Machine-learning estimates, not calculations

- I4/mmm TiGa3(112) on Pm-3m PrMg(110): ML-predicted r²SCAN+rVV10 W_sep 2.25 J/m^2
- PbSe(100) on AlF3(01-12): ML-predicted r²SCAN+rVV10 W_sep 0.22 J/m^2
- RuO2(101) on AuZn(110): ML-predicted r²SCAN+rVV10 W_sep 1.74 J/m^2
- NbTe4(100) on NbO(100): ML-predicted r²SCAN+rVV10 W_sep 2.15 J/m^2
- KPrO2(0001) on GeSb2Te4(0001): ML-predicted r²SCAN+rVV10 W_sep 0.37 J/m^2
- Pt3Si(10-1) on PrMg(110): ML-predicted r²SCAN+rVV10 W_sep 3.56 J/m^2
- DyH2(111) on CuAu3(111): ML-predicted r²SCAN+rVV10 W_sep 2.34 J/m^2
- Mo3Ga(110) on Ti3Se4(10-10): ML-predicted r²SCAN+rVV10 W_sep 2.75 J/m^2
- R-3 CaPtF6(01-12) on R-3m RbHoSe2(10-14): ML-predicted r²SCAN+rVV10 W_sep 0.7 J/m^2
- MoGe2(001) on In(001): ML-predicted r²SCAN+rVV10 W_sep 2.34 J/m^2
- Ag2O3(110) on Sb2Te3(0001): ML-predicted r²SCAN+rVV10 W_sep 1.37 J/m^2
- Im-3m Nb(110) on P-3m1 PdTe2(0001): ML-predicted r²SCAN+rVV10 W_sep 2.5 J/m^2